Q: What does ML-r2SCAN give for Ta10C3Bi4 [I4/mmm]?
A: The wavelength at the reflectance minimum is 486 nm.

Task: estimate the ML-r²SCAN+rVV10 result for La4Cd2Sb3Pb3O4 [I4/mmm, no. 139].
Answer: wavelength at the reflectance minimum 581 nm